Machine-learning estimates for materials that may not exist.

At the ML-r2SCAN+rVV10 level, the Ca3SnO(110)/CdTe(110) interface shows an interface dipole potential step ΔV of -2.06 eV.
At the ML-r2SCAN+rVV10 shifted to the HSE06 gap level, CdGa2Se4 in I-4 shows a refractive index at 589 nm (E ⊥ c) of 2.78.